Machine-learning estimates, not calculations

crystal & functional & remark & work per unit area to separate the interface into two free surfaces [J/m²] \\
\hline
I4/mmm TaNi2(001) on P63/mmc Ti2AlC(0001) & ML-r²SCAN+rVV10 & - & 4.92 \\
LiTl (110) deposited on Ba2HfS4 (001) & ML-r²SCAN+rVV10 & this method failed a lab check: work of separation & 0.85 \\
InTe (110) deposited on SrBi2O4 (100) & ML-r²SCAN+rVV10 & this method failed a lab check: work of separation & 0.33 \\
Ta2N (0001) deposited on Mg3Sb2 (0001) & ML-r²SCAN+rVV10 & this method failed a lab check: work of separation & 2.33 \\